Crystal & Symmetry & Case & Method & Remark & Result \\
\hline
Be$_{2}$GeTiO$_{6}$ & No. 107 & interstitial Be diffusion, ion charge: 2, path: the easiest & ML-r²SCAN on a learned potential's paths & - & migration energy barrier 0.82 eV \\
NaOH·4H$_{2}$O & No. 14 & (001) surface, from the bulk band edges & ML-r²SCAN+rVV10 & - & ionization potential (IP) 6.16 eV \\
interface of GaSb$_{0.75}$As$_{0.25}$ with InP$_{0.875}$As$_{0.125}$, pseudomorphic on InP(001) & - & - & ML-HSE06 with spin–orbit coupling & this method failed a lab check & ΔE$_{v}$ (GaAs$_{0.25}$Sb$_{0.75}$ relative to InAs$_{0.125}$P$_{0.875}$) 0.98 eV \\
Bi$_{2}$Te$_{3}$ & No. 2 & (201) surface, from the bulk band edges & ML-r²SCAN+rVV10 & - & ionization potential (IP) 5.11 eV \\